Surrogate-model predictions

Task: estimate the ML-estimated r²SCAN+rVV10 result for a tetragonal SrS$_{2}$(100)/tetragonal CuGaS$_{2}$(101) junction.
Answer: work of separation 0.84 J/m²

Task: estimate the ML-estimated r²SCAN+rVV10 result for the interface between Mo(110) and LiAlO$_{2}$(100) (γ-LiAlO2 structure) (remark: this method failed a lab check: a work of adhesion's change between two substrates).
Answer: work of separation 1.17 J/m²

Task: estimate the ML-estimated r²SCAN+rVV10 result for a tetragonal Zr$_{2}$Ni(101)/orthorhombic KCuO$_{2}$(110) junction (remark: this method failed a lab check: work of separation).
Answer: work of separation 4.91 J/m²

Task: estimate the ML-estimated r²SCAN+rVV10 result for a body-centered cubic W(111)/tetragonal AlGaAs$_{2}$(100) [zincblende (110)] junction (remark: this method failed a lab check: work of separation).
Answer: work of separation 2.67 J/m²

Task: estimate the ML-estimated r²SCAN+rVV10 result for a trirutile-type Bi$_{2}$MgO$_{6}$(100)/cubic Rb$_{2}$O(100) junction.
Answer: work of separation 1.18 J/m²

Task: estimate the ML-estimated r²SCAN+rVV10 result for a hexagonal NiAs(10$\bar{1}$1)/wurtzite-stannite Cu$_{2}$MgSiS$_{4}$(110) junction (remark: this method failed a lab check: work of separation).
Answer: work of separation 0.82 J/m²

Q: What does ML-estimated r²SCAN+rVV10 give for an orthorhombic Cr$_{3}$C$_{2}$(001)/hexagonal NbB$_{2}$(10$\bar{1}$1) junction?
A: The work of separation is 4.03 J/m².

Task: estimate the ML-estimated r²SCAN+rVV10 result for Pa-3 PdSb2(100) on Cmcm TaB(010).
Answer: work of separation 3.1 J/m²

Task: estimate the ML-estimated r²SCAN+rVV10 result for an orthorhombic ZrSi(001)/hexagonal InGaO$_{3}$(0001) junction (remark: this method failed a lab check: work of separation).
Answer: work of separation 1.78 J/m²

Task: estimate the ML-estimated r²SCAN+rVV10 result for an orthorhombic Ge$_{2}$ON$_{2}$(110)/TiO$_{2}$(112) [I4$_{1}$/amd] junction.
Answer: work of separation 1.98 J/m²

Q: What does ML-estimated r²SCAN+rVV10 give for a rhombohedral CuGaO$_{2}$(01$\bar{1}$2)/antiferroelectric PbZrO$_{3}$(001) junction?
A: The work of separation is 1.65 J/m².

Task: estimate the ML-estimated r²SCAN+rVV10 result for Pm-3m HfRu(100) on R-3m NaRhO2(10-14) (remark: this method failed a lab check: work of separation).
Answer: work of separation 4.66 J/m²

Q: What does ML-estimated r²SCAN+rVV10 give for a hexagonal MoTe$_{2}$(0001)/orthorhombic OsP$_{2}$(010) junction?
A: The work of separation is 0.45 J/m².

Q: What does ML-estimated r²SCAN+rVV10 give for the interface between Pt(111) and HfSi(210) (FeB structure) (remark: this method has passed no lab check, and failed one on pairs that react)?
A: The work of separation is 4.78 J/m².

Task: estimate the ML-estimated r²SCAN+rVV10 result for a tetragonal ZrSiSe(001)/cubic CsBr(110) junction (remark: this method failed a lab check: work of separation).
Answer: work of separation 0.27 J/m²

Q: What does ML-estimated r²SCAN+rVV10 give for a face-centered cubic Au(110)/orthorhombic CsCuO(110) junction (remark: this method failed a lab check: work of separation)?
A: The work of separation is 0.53 J/m².